# Properties predicted by machine learning for known or invented materials (not calculations)

[ML-DFT (r2SCAN)] Mo3Ni5Ge2 [Cmcm]: Debye temperature θD = 455 K
[ML-DFT (r2SCAN)] RhPtAsAl [Pmma]: Debye temperature θD = 326 K